Surrogate-model predictions

alpha-aluminium oxide, carbon-vacancy pair (Cᵢ–V_{O}) / ML-estimated hybrid DFT (HSE06) / binding energy (positive if they attract) (v_O(+1) + C_i(0) → v_O–C_i(+1)) 2.97 eV
monoclinic hafnium dioxide, titanium-tantalum pair (Ti_{Hf}–Ta_{Hf}) / ML-predicted hybrid DFT (HSE06) / binding energy (positive if they attract) (Fermi level at mid-gap) 0.08 eV
4H-carborundum [P6₃mc], carbon-cadmium pair (Cᵢ–Cd_{C}) / ML-estimated hybrid DFT (HSE06) / binding energy (positive if they attract) (Fermi level at the valence band's top) 1.98 eV
alpha-quartz SiO2 [P3221], As on O's site next to a vacancy of Si / estimated hybrid DFT (HSE06) / binding energy (positive if they attract) (Fermi level at mid-gap) 8.1 eV